ML estimates for known or invented materials

With ML-r²SCAN+rVV10, we obtain for BiCsSe in Pnma, No. 62 an energy of formation of -0.82 eV per atom. With ML-r2SCAN, we obtain for Y2Al3 in Fdd2 an energy of formation of -0.49 eV per atom.